Estimates, from a fitted model

For each compound: ML-estimated Debye θ [kelvin]; ML-estimated bulk modulus [GPa]; ML-estimated enthalpy of formation [eV per atom]; ML-estimated volume per atom [Å³]; ML-estimated modulus of rigidity [GPa]
Pt2InZr, 195, 170, -0.9, 17.70, 35.9
CaCo1.86As1.97Sb0.03, 277, 68, -0.64, 16.53, 46.0
Cs2InCuS4, 177, 22, -1.0, 30.0, 11.0
SbCoSi2Ti2Pd2 [P-4m2], 311, 150, -0.66, 14.93, 52
Te2Pt3Pb2, 147, 67, -0.33, 23.3, 21.8
Ni3YB2, 546, 180, -0.52, 11.38, 99
Ca11Zn6Sb12, 256, 44, -0.8, 27.8, 25.3
CoPb2NiClF7 [#11], 266, 58, -2.2, 14.91, 25.7
SrRb3SiAs3P, 184, 23, -0.71, 31.4, 11.7
Ga3FeHf, 300, 120, -0.39, 15.57, 65
TmV4Ga8, 411, 120, -0.33, 15.52, 79
CaAuH3, 249, 47, -0.35, 12.09, 21.7
MgSi, 515, 61, -0.10, 19.13, 39.5
Ho4Mn3Nb3Sb13, 237, 77, -0.60, 23.7, 38.0
Pb1.9Mg0.1Pd, 156, 74, -0.28, 22.8, 20.3
AlRuCo, 424, 200, -0.38, 12.76, 81